# A fitted model's guesses (not simulated directly)

With ML-r2SCAN+rVV10, we obtain for amorphous Hf44Al43Ni13 oxide (remark: a learned potential made the glass) a Young's modulus of 151 GPa.
Calculations on amorphous Ti72Zr15Hf13 oxide with ML-r2SCAN+rVV10 (remark: a learned potential made the glass) yield a Young's modulus of 131 GPa.